{"formula": "Cu4Te5Se6", "sg": "I4/m", "case": "(001) surface", "xc": "ML-r²SCAN", "r²SCAN adsorption energy of O [eV]": 1.57}
{"formula": "amorphous Co–Zr–Fe (73 at.% Co, 15 at.% Zr and 12 at.% Fe)", "xc": "ML-r²SCAN", "remark": "a learned potential made the glass", "ρ [g/cm^3]": 8.31}
{"formula": "orthorhombic Sr₃Sn₂O₇(100)/orthorhombic BaTiO₃(010)", "xc": "ML-r²SCAN+rVV10 with HSE06 band edges", "valence band discontinuity ΔEv (positive if higher in Sr₃Sn₂O₇) [eV]": 0.45}
{"formula": "CeGaIr₂S₆", "sg": "P2₁/m, no. 11", "case": "Mn incorporated on the Ir sublattice, under the most favorable growth conditions for the defect", "xc": "ML-r²SCAN with HSE06 band edges", "remark": "further charges may be stable", "defect formation energy E^f for a mid-gap Fermi level [eV]": -0.08}